Estimates from a network trained on simulations for known or invented materials.

[ML-r²SCAN] monoclinic Ca₂In₃Si₄ (space group C2/m): resistivity times mean free path along worst axis = 38.4 ×10⁻¹⁶ Ω m²
[ML-r²SCAN] Hf3Zr3Mn2C8 (space group Immm): resistivity times mean free path along worst axis = 61 ×10⁻¹⁶ Ω m²
[ML-r²SCAN] orthorhombic Zn₂Co (space group Immm): resistivity times mean free path along worst axis = 27.9 ×10⁻¹⁶ Ω m²
[ML-r²SCAN] tetragonal NbWY₆ (space group P4/mmm): resistivity times mean free path along worst axis = 32.1 ×10⁻¹⁶ Ω m²
[ML-r²SCAN] V3NiMo24W4 (space group P4/mmm): resistivity times mean free path along worst axis = 14.2 ×10⁻¹⁶ Ω m²
[ML-r²SCAN] hexagonal YPd₆Ge₄ (space group P6̄m2): resistivity times mean free path along worst axis = 23.6 ×10⁻¹⁶ Ω m²
[ML-r²SCAN] Sr2ScCu7P3 (space group I-4m2): resistivity times mean free path along worst axis = 116 ×10⁻¹⁶ Ω m²
[ML-r²SCAN] ZrV3N4 (space group P-3): resistivity times mean free path along worst axis = 64 ×10⁻¹⁶ Ω m²
[ML-r²SCAN] tetragonal GaAu₁₂ (space group I4/mmm): resistivity times mean free path along worst axis = 13.8 ×10⁻¹⁶ Ω m²
[ML-r²SCAN] trigonal BaAgAu₂Ga₂ (space group P3̄m1): resistivity times mean free path along worst axis = 114 ×10⁻¹⁶ Ω m²
[ML-r²SCAN] monoclinic Ba₂Ag₇Zn₂ (space group C2/m): resistivity times mean free path along worst axis = 27.3 ×10⁻¹⁶ Ω m²
[ML-r²SCAN] SrCu4Ga4 (space group I4/m): resistivity times mean free path along worst axis = 41.3 ×10⁻¹⁶ Ω m²